Estimates for ideal, clean interfaces

[surrogate r2SCAN+rVV10] I4/mcm W2B(101)/Pm-3m AuZn(111): ideal work of separation (W_sep) = 3.4 J m⁻²
[surrogate r2SCAN+rVV10] P6/mmm LaGa2(10-12)/Pm-3m PbTiO3(100) (remark: this method failed a lab check: work of separation): ideal work of separation (W_sep) = 2.08 J m⁻²
[surrogate r2SCAN+rVV10] Fm-3m AgCl(100)/C2/m Gd3BiO3(100): ideal work of separation (W_sep) = 1.03 J m⁻²
[surrogate r2SCAN+rVV10] I4/mmm In(101)/P2_13 CoSi(100): ideal work of separation (W_sep) = 1.91 J m⁻²
[surrogate r2SCAN+rVV10] Pm-3m SrTl(110)/Fd-3m Ge(111) (remark: this method failed a lab check: work of separation): ideal work of separation (W_sep) = 1.74 J m⁻²
[surrogate r2SCAN+rVV10] Pnma Ru2Si(010)/P6_3/mmc MnBi(10-10): ideal work of separation (W_sep) = 2.25 J m⁻²
[surrogate r2SCAN+rVV10] Ni(111) bonded to V-terminated V3Si(001) (remark: this method has passed no lab check, and failed one on pairs that react): separation work = 4.31 J m⁻²
[surrogate r2SCAN+rVV10] Pmmn CuTe(001)/P4/mmm TiAlN2(001) [rock salt (100)]: ideal work of separation (W_sep) = 1.17 J m⁻²
[surrogate r2SCAN+rVV10] P6_3/mmc RhTe(10-11)/Cmc2_1 Cs2S3(110) (remark: this method failed a lab check: work of separation): ideal work of separation (W_sep) = 0.65 J m⁻²
[surrogate r2SCAN+rVV10] I4/mcm Ta2Ni(110)/Pm-3m YZn(100): ideal work of separation (W_sep) = 3.88 J m⁻²
[surrogate r2SCAN+rVV10] P2_1/m Ta2Se3(10-1)/I4_1/amd Sn(100): ideal work of separation (W_sep) = 0.49 J m⁻²
[surrogate r2SCAN+rVV10] Fm-3m ErAs(100)/P4/nmm CaHI(001) (remark: this method failed a lab check: work of separation): ideal work of separation (W_sep) = 0.43 J m⁻²
[surrogate r2SCAN+rVV10] Pnma FeB(210) on P42/ncm AuBr(001) (remark: this method failed a lab check: work of separation): ideal work of separation (W_sep) = 0.41 J m⁻²
[surrogate r2SCAN+rVV10] Pm-3m NdCd(110)/P4/nmm LiOH(001) (remark: this method failed a lab check: work of separation): ideal work of separation (W_sep) = 0.61 J m⁻²
[surrogate r2SCAN+rVV10] I4/m Nb5Te4(100)/P4/nmm ZrSiSe(001): ideal work of separation (W_sep) = 0.3 J m⁻²
[surrogate r2SCAN+rVV10] P6_3/mmc Pm(0001)/R-3m Bi2Te3(0001) (remark: this method failed a lab check: work of separation): ideal work of separation (W_sep) = 1.89 J m⁻²